Properties predicted by machine learning for materials that may not exist:

ML-DFT (PBEsol) run on Sr2Pt7RuNi3 (I-4m2) finished: formation energy = -0.34 eV per atom